These calculated values have been blurred a little, so none is exact.

For the interface separation energy of Ti3Al(0001) [P6_3/mmc]/LaYO3(110) [Pnma] (remark: this method failed a lab check: work of separation), approximate r2SCAN+rVV10 yields 2.25 J m⁻².
Modelling Ca2PI(10-14) [R-3m]/YNiBi(110) [F-43m] with approximate r2SCAN+rVV10, one finds that the interface separation energy is 0.34 J m⁻².
With the approximate r2SCAN+rVV10 functional, the work of interfacial separation per unit area for Tl(0001)/Sn-terminated Zr2SnC(0001) works out to 0.97 J m⁻².
Method: approximate r2SCAN+rVV10; property: interface separation energy; structure: Pb2ZrTiO6(100) [I4mm] [perovskite (110)]/Ag2SO4(011) [Fddd]; value: 1.67 J m⁻².
Using approximate r2SCAN+rVV10, we find that the work of interfacial separation per unit area for NiAl(110)/baddeleyite-type ZrO2(−111) (remark: this method failed a lab check: a work of adhesion's change between two substrates) is 0.83 J m⁻².
What does approximate r2SCAN+rVV10 give for the interface separation energy of Pa-3 SrN2O6(100) on I-42d CaGeN2(001)? about 0.73 J m⁻².
The approximate r2SCAN+rVV10 result for the interface separation energy of I4/mmm WSi2(110) on R-3m KDyS2(10-14) (remark: this method failed a lab check: work of separation) is about 0.9 J m⁻².
The short answer is that the approximate r2SCAN+rVV10 interface separation energy for F-43m InAs(110) on P-4m2 Si3Ge(112) [diamond structure (110)] is 1.08 J m⁻².
Evaluating the interface separation energy for TiB(101) [Pnma]/AlGaN2(010) [Pmc2_1] [wurtzite (10-10)] (remark: this method failed a lab check: work of separation) with approximate r2SCAN+rVV10 gives about 3.6 J m⁻².
Using approximate r2SCAN+rVV10, we find that the interface separation energy for BaMoO3(100) [Pm-3m]/ZnGa2O4(100) [Fd-3m] (remark: this method failed a lab check: work of separation) is about 2.1 J m⁻².
For the interface separation energy for Pd2Ge(11-21) [P-62m]/GeTe(11-20) [R3m] (remark: this method failed a lab check: work of separation), the approximate r2SCAN+rVV10 value is 1.4 J m⁻².
